Surrogate-model predictions

{"formula": "wurtzite GaN", "case": "Ba_Ga substitutional defect directly beside a single Si atom replacing Ga", "xc": "estimated HSE06", "binding energy of the neutral pair [eV]": 2.99}
{"formula": "polar orthorhombic HfO2", "case": "P_O substitution beside a niobium atom occupying a hafnium site", "xc": "ML-predicted HSE06", "binding energy associated with Nb_Hf(+1) + P_O(-1) → Nb_Hf–P_O(0) [eV]": 1.05}
{"formula": "cubic diamond (carbon)", "case": "substitutional magnesium paired with substitutional vanadium", "xc": "ML-predicted HSE", "pair binding energy for (Mg_C-vanadium_C)^- formed from Mg_C^- + vanadium_C^0 (positive means attraction) [eV]": 4.29}
{"formula": "crystalline InGaZnO4, with Ga and Zn ordered in rows", "case": "Cd substituting for Ga paired with Lu at a Zn site", "xc": "ML-estimated HSE06", "binding energy (positive if they attract) (Cd_Ga(-1) + Lu_Zn(+1) → Cd_Ga–Lu_Zn(0)) [eV]": 0.44}
{"formula": "hexagonal La2O3", "case": "F replacing an O atom paired with W at a La site", "xc": "ML-predicted HSE06", "binding energy of the pair in charge state 0 [eV]": 0.37}
{"formula": "cubic CdTe", "case": "first-neighbour pair formed by Sc occupying one Cd site and Cl occupying one Te site", "xc": "ML-estimated HSE06", "reaction energy gain for Cl_Te(+1) + Sc_Cd(+1) → Cl_Te–Sc_Cd(+2) [eV]": -0.22}
{"formula": "2H-MoS2", "case": "complex of the Al-on-Mo substitution and a single H interstitial at nearest-neighbour separation", "xc": "ML-predicted HSE06", "binding energy (attraction positive) for Al_Mo(-1) + H_i(+1) → Al_Mo–H_i(0) [eV]": 0.84}
{"formula": "α-SnO", "case": "N occupying one O site and C substituting for Sn on neighbouring sites", "xc": "ML-estimated HSE06", "neutral-state association energy [eV]": 0.96}
{"formula": "Hf0.5Zr0.5O2 in hafnia's polar orthorhombic form, with Hf and Zr in alternate (001) planes", "case": "W in place of one Hf atom beside S in place of one O atom", "xc": "ML-estimated HSE06", "complex binding energy with E_F at the conduction band's bottom [eV]": 1}
{"formula": "β-Si3N4", "case": "one La atom in place of a host Si atom paired with one B atom in place of a host Si atom at nearest-neighbour distance", "xc": "surrogate HSE06", "fixed-charge binding energy (q = 0) [eV]": 1.6}
{"formula": "4H-SiC", "case": "chromium atom at an interstitial site beside a silver atom occupying a silicon site", "xc": "surrogate HSE06", "binding energy (positive if they attract) (Ag_Si(-1) + Cr_i(+2) → Ag_Si–Cr_i(+1)) [eV]": 2.16}
{"formula": "diamond cubic Si", "case": "first-neighbour pair formed by H at an interstitial site and the Cr_i defect", "xc": "surrogate HSE06", "binding energy, neutral complex from neutral partners [eV]": 2.1}
{"formula": "rhombohedral LaAlO3", "case": "In on La's site next to Mg on Al's site", "xc": "ML-estimated HSE06", "binding energy associated with In_La(+1) + Mg_Al(+1) → In_La–Mg_Al(+2) [eV]": 0.45}
{"formula": "zinc-blende GaP", "case": "one S atom in place of a host P atom paired with the La-on-Ga substitution at nearest-neighbour distance", "xc": "surrogate HSE06", "fixed-charge binding energy for La_Ga(0) + S_P(+1) → La_Ga–S_P(+1) [eV]": 0.24}
{"formula": "monoclinic ZrO2", "case": "Co interstitial next to a Cr atom at an interstitial site", "xc": "surrogate HSE06", "complex binding energy for total charge -1 [eV]": 0.66}
{"formula": "bulk 2H-WS2", "case": "complex of hafnium at a tungsten site and an extra, interstitial oxygen atom", "xc": "estimated HSE06", "binding energy (positive if they attract) (Fermi level at mid-gap) [eV]": 0.38}
{"formula": "wurtzite AlN", "sg": "P63mc", "case": "Ta-on-Al substitution paired with substitutional Nb on the Al site at nearest-neighbour distance", "xc": "ML-predicted HSE06", "binding energy of the complex formed via Nb_Al(-1) + Ta_Al(-1) → Nb_Al–Ta_Al(-2) [eV]": 1.57}
{"formula": "α-quartz GeO2", "case": "Hf substituting for Ge as a nearest neighbour of substitutional Sr on the Ge site", "xc": "surrogate HSE06", "complex binding energy with E_F at the conduction band's bottom [eV]": 0.18}
{"formula": "alpha-aluminium oxide", "case": "vanadium at an interstitial site paired with Sn replacing Al", "xc": "ML-estimated hybrid DFT (HSE06)", "complex binding energy (neutral defects, energy released on pairing) [eV]": 2.24}
{"formula": "zinc-blende SiGe", "sg": "F-43m", "case": "P at a site normally held by Ge and the Nb-on-Ge substitution on neighbouring sites, an ordered alloy", "xc": "estimated HSE06", "complex binding energy for total charge +1 [eV]": 0.13}
{"formula": "beta-Ga2O3", "sg": "C2/m", "case": "nearest-neighbour configuration of the Sc-on-Ga substitution and an empty Ga lattice site", "xc": "ML-predicted HSE06", "binding energy evaluated at the conduction band's bottom [eV]": 0.17}
{"formula": "HfSiO4", "sg": "I41/amd", "case": "single Re atom replacing Si and one W atom in place of a host Si atom on neighbouring sites", "xc": "estimated HSE06", "reaction energy gain for Re_Si(+1) + W_Si(+1) → Re_Si–W_Si(+2) [eV]": -0.02}
{"formula": "bulk hexagonal BN", "case": "complex of Li substituting for B and substitutional Na on the B sublattice", "xc": "ML-estimated HSE06", "charge-conserving binding energy for Li_B(-1) + Na_B(-1) → Li_B–Na_B(-2) [eV]": 1.57}
{"formula": "cubic GaAs", "case": "complex of Be on the Ga site and a Zr atom occupying a Ga site", "xc": "estimated HSE06", "binding energy for Be_Ga(-1) + Zr_Ga(+1) → Be_Ga–Zr_Ga(0) [eV]": 0.31}
{"formula": "cubic Y2O3", "sg": "Ia-3", "case": "first-neighbour pair formed by a single Ca atom replacing Y and the Na-on-Y substitution", "xc": "ML-HSE06", "binding energy for Ca_Y(-1) + Na_Y(-1) → Ca_Y–Na_Y(-2) [eV]": 0.04}
{"formula": "bixbyite In2O3", "case": "complex of a Fe atom occupying an In site and a missing In atom", "xc": "ML-predicted HSE06", "binding energy (attraction positive) for Fe_In(0) + v_In(+2) → Fe_In–v_In(+2) [eV]": 0.35}
{"formula": "2H-WSe2", "case": "O_Se-O_Se pair", "xc": "ML-estimated HSE06", "binding energy at E_F = mid-gap [eV]": 0.16}
{"formula": "α-quartz SiO2", "case": "interstitial Na next to an O interstitial", "xc": "ML-predicted HSE06", "fixed-charge binding energy (q = 0) [eV]": 1.59}
{"formula": "zinc-blende InP", "case": "Ga on P's site next to Re on In's site", "xc": "ML-estimated HSE06", "fixed-charge binding energy for Ga_P(-1) + Re_In(+1) → Ga_P–Re_In(0) [eV]": 1.57}
{"formula": "fluorite CeO2", "case": "Al_Ce-Te_O pair", "xc": "ML-estimated HSE06", "binding energy (positive if they attract) (Al_Ce(+1) + Te_O(+4) → Al_Ce–Te_O(+5)) [eV]": 3.58}